Surrogate-model predictions

With ML-HSE06, we obtain for Cu on Hf's site next to Li on Hf's site in monoclinic HfO2 in P21/c (remark: shallow levels aren't counted) a transition level above valence band (+1/0) of 0.55 eV.

With ML-HSE06, we obtain for the Ga_Si-Ni_i complex in 4H-SiC (remark: shallow levels aren't counted) a ε(0/-1) − E_V of 1.71 eV.

Calculations on an extra N atom between lattice sites with one Na atom in place of a host Sr atom as its nearest neighbour in tetragonal SrTiO3 with ML-HSE06 (remark: shallow levels aren't counted) yield a ε(-1/-2) − E_V of 2.3 eV.

With ML-HSE06, we obtain for the N_O-H_i complex in rutile SnO2 (remark: shallow levels aren't counted) a transition level above valence band (+1/0) of 1.03 eV.

With ML-estimated HSE06, we obtain for a complex of Sc substituting for Zn and Ge occupying one Zn site at nearest-neighbour separation in crystalline InGaZnO4, with Ga and Zn ordered in rows (remark: shallow levels aren't counted) a +3/+1 charge-state transition energy above the VBM of 2.98 eV.

Calculations on a nearest-neighbor pair of a hydrogen atom at an interstitial site and strontium replacing a calcium atom in CaF2 in Fm-3m with estimated HSE06 (remark: shallow levels aren't counted) yield a +2/+1 charge-state transition energy above the VBM of 0.32 eV.

With ML-predicted HSE06, we obtain for Ti at a Mg site beside a Fe atom occupying a Mg site in MgO in Fm-3m (remark: shallow levels aren't counted) a +3/+2 level relative to the VBM of 2.42 eV.

With ML-predicted HSE06, we obtain for the Nb_Ga-Sc_Ga complex in monoclinic Ga2O3 (remark: shallow levels aren't counted) a +1/0 charge-state transition energy above the VBM of 3.58 eV.

With ML-predicted HSE06, we obtain for a Mo atom occupying a Si site beside substitutional F on the N sublattice in sinoite (Si2N2O) (remark: shallow levels aren't counted) a -1/-2 charge-state transition energy above the VBM of 5.34 eV.

Calculations on Be on the Si site paired with substitutional Pd on the Si sublattice in diamond cubic Si in Fd-3m with ML-HSE06 (remark: shallow levels aren't counted) yield a 0/-1 level relative to the VBM of 0.77 eV.

With estimated HSE06, we obtain for the P monovacancy next to the As_In substitutional defect in zinc-blende InP in F-43m (remark: shallow levels aren't counted) a transition level above valence band (0/-1) of 1.22 eV.

With surrogate HSE06, we obtain for C replacing a Si atom paired with Re in place of one Si atom in β-Si3N4 in P63/m (remark: shallow levels aren't counted) a ε(+2/+1) referenced to the valence band edge of 0.97 eV.

Calculations on a single F interstitial next to one Lu atom in place of a host Hf atom in HfZrO4 in Pc (an ordered alloy) with estimated HSE06 (remark: shallow levels aren't counted) yield a +1/0 thermodynamic level (from VBM) of 0.73 eV.

Calculations on Al on C's site next to vanadium (V, which isn't a vacancy) on C's site in C in Fd-3m with ML-HSE06 (remark: shallow levels aren't counted) yield a (+1/0) CTL above the VBM of 1.21 eV.

With ML-predicted HSE06, we obtain for substitutional Sc on the Al sublattice beside Sb on the Al site in wurtzite AlN (remark: shallow levels aren't counted) a ε(-1/-2) referenced to the valence band edge of 5.3 eV.

Calculations on the first-neighbour pair formed by Sc occupying one Al site and Br occupying one O site in theta-Al2O3 with surrogate HSE06 (remark: shallow levels aren't counted) yield a ε(+3/+2) referenced to the valence band edge of 0.13 eV.